Machine-learning estimates, not calculations

At the ML-estimated hybrid DFT (HSE06) level, Cd on Hf's site next to interstitial Fe in monoclinic HfO2 (P21/c) shows a complex binding energy (positive means attraction) for Cd_Hf (q = -2) + Fe_i (q = +3) → (Cd_Hf-Fe_i) (q = +1) of 2.28 eV.
At the ML-predicted hybrid DFT (HSE06) level, a Si–Ge defect pair (Si_Zr–Ge_Zr) in baddeleyite (zirconia) (remark: shallow levels aren't counted) shows a donor level (+/0) above Ev of 0.81 eV.
According to surrogate hybrid DFT (HSE06), Cl on O's site next to S on O's site in cubic Y2O3 (Ia-3) (remark: shallow levels aren't counted) has an acceptor level (0/-) above Ev of 5.25 eV.
According to ML-estimated hybrid DFT (HSE06), O on Si's site next to Sc on Si's site in 4H-SiC (P63mc) (remark: shallow levels aren't counted) has a double acceptor level (-/2-) above Ev of 3.1 eV.
According to surrogate hybrid DFT (HSE06), a Mg–B defect pair (Mg_Hf–B_Zr) in monoclinic HZO (Pc, monoclinic) (ordered alloy) (remark: shallow levels aren't counted) has a transition level (-/3-) above Ev of 1.72 eV.
According to ML-hybrid DFT (HSE06), a Co–Si defect pair (Co_i–Si_Hf) in hafnon (hafnium silicate) has a complex binding energy (positive means attraction) for neutral pair from neutral constituents of 2.69 eV.
At the ML-DFT (r2SCAN) level, vacancy-mediated Te diffusion on the N sublattice in wurtzite gallium nitride (q=+2) shows a migration barrier of 4.34 eV.
At the ML-estimated hybrid DFT (HSE06) level, Mg on Si's site next to N on Si's site in diamond cubic Si (Fd-3m) (remark: shallow levels aren't counted) shows a donor level (+/0) above Ev of 0.13 eV.